Neural-network predictions:

| Compound | Theory | Remark | Result |
|---|---|---|---|
| La₀.₅Ho₀.₅O₁.₀₉N₀.₂₇/4H-SiC stack | ML-r²SCAN with hybrid band edges | a learned potential made the glass; this method failed a lab check; 4f levels left out | conduction-edge offset (insulator relative to the semiconductor) -0.16 eV |
| amorphous Ge55As6Se32S7 | an ML model of a learned potential | - | density 4.58 g/cm³ |